Output of a DFT surrogate for known or invented materials (not simulated directly).

Task: estimate the ML model of a dielectric-dependent hybrid + spin-orbit coupling result for potassium niobate/calcium zirconate (substrate: LaScO3(001)) (remark: this method failed a lab check).
Answer: CBO (CaZrO3 − KNbO3) 2.71 eV